R3̄m Ti₅Al₂C₃ (0001) on a Pbam PbZrO₃ (011) substrate | ML-r2SCAN+rVV10 (remark: this method failed a lab check) | work of separation 3.06 J/m²
Fm3̄m Pd (111) on a Fm3̄m HfGa₁₂ (111) substrate | ML-r2SCAN+rVV10 (remark: this method failed a lab check) | work of separation 3.87 J/m²
P4/mmm Ca3BN3(110) on R-3m As(0001), fit 2 | ML-r2SCAN+rVV10 (remark: this method failed a lab check) | work of separation 0.67 J/m²
Pnma Cr3C2(001) on P42/mnm TiO2(110) | ML-r2SCAN+rVV10 (remark: this method failed a lab check) | work of separation 2.06 J/m²
Fm-3m CaS(100) on Pm-3m Mg3NF3(100) | ML-r2SCAN+rVV10 (remark: this method failed a lab check) | work of separation 0.87 J/m²
Fm3̄m Pt (111) on a Pmn2₁ Cu₂MgSiSe₄ (110) substrate | ML-r2SCAN+rVV10 (remark: this method failed a lab check) | work of separation 1.54 J/m²
Pmc2₁ AlInN₂ (010) [wurtzite (10-10)] on a Pbam Ca₂SnO₄ (010) substrate | ML-r2SCAN+rVV10 (remark: this method failed a lab check) | work of separation 1.99 J/m²
P4mm PbTiO₃ (100) on a P4/nmm InBi (001) substrate, fit 2 | ML-r2SCAN+rVV10 (remark: this method failed a lab check) | work of separation 0.43 J/m²
P6₃mc PbI₂ (0001) [4H polytype] on a Pm3̄m SrTiO₃ (100) substrate | ML-r2SCAN+rVV10 (remark: this method failed a lab check) | work of separation 0.30 J/m²
P4₁2₁2 SiO₂ (101) on a R32 Ni₃Se₂ (101̄1) substrate, fit 2 | ML-r2SCAN+rVV10 (remark: this method failed a lab check) | work of separation 1.29 J/m²
Fd-3m MgSc2S4(100) on Fm-3m BaF2(110), fit 2 | ML-r2SCAN+rVV10 (remark: this method failed a lab check) | work of separation 0.81 J/m²
P6₃/mmc WS₂ (0001) on a Fm3̄m K₂O (111) substrate, fit 2 | ML-r2SCAN+rVV10 (remark: this method failed a lab check) | work of separation 0.36 J/m²
Fd3̄m LiZn (100) on a Fm3̄m Co₂MnSi (110) substrate | ML-r2SCAN+rVV10 (remark: this method failed a lab check) | work of separation 2.43 J/m²
Pm3̄m BaMoO₃ (100) on a Pmmn Cu₃Sn (100) substrate | ML-r2SCAN+rVV10 (remark: this method failed a lab check) | work of separation 1.42 J/m²
C2/m NbTe₂ (201̄) on a Cmm2 V₂MoO₈ (010) substrate | ML-r2SCAN+rVV10 (remark: this method failed a lab check) | work of separation 0.39 J/m²
P3̄m1 Ta₂C (011̄1) on a Fm3̄m NiO (100) substrate | ML-r2SCAN+rVV10 (remark: this method failed a lab check) | work of separation 2.68 J/m²
Fm3̄m CaS (100) on an I4̄2d CuInS₂ (110) substrate | ML-r2SCAN+rVV10 (remark: this method failed a lab check) | work of separation 0.57 J/m²
I4mm BaSrTi₂O₆ (100) [perovskite (110)] on an I4̄2d CuAlSe₂ (110) substrate | ML-r2SCAN+rVV10 (remark: this method failed a lab check) | work of separation 1.30 J/m²
Cmcm CaAg(111) on Pnma SrCO3(101) | ML-r2SCAN+rVV10 (remark: this method failed a lab check) | work of separation 0.61 J/m²
Im-3m Li(110) on P-31m BaSb2O6(11-20) | ML-r2SCAN+rVV10 (remark: this method failed a lab check) | work of separation 3.73 J/m²
Ia3̄ Lu₂O₃ (110) on an Amm2 BaTiO₃ (100) substrate | ML-r2SCAN+rVV10 (remark: this method failed a lab check) | work of separation 2.26 J/m²
Pnma Ni₂Si (001) on a P6₃/mmc CuScO₂ (101̄0) substrate | ML-r2SCAN+rVV10 (remark: this method failed a lab check) | work of separation 1.60 J/m²
P6₃/mmc Cr₂AlC (0001) on a P6₃/mmc Ti₃AlC₂ (0001) substrate | ML-r2SCAN+rVV10 (remark: this method failed a lab check) | work of separation 5.29 J/m²
P3̄m1 Ba₅Nb₄O₁₅ (0001) on a Pm3̄m MgAu (111) substrate | ML-r2SCAN+rVV10 (remark: this method failed a lab check) | work of separation 1.09 J/m²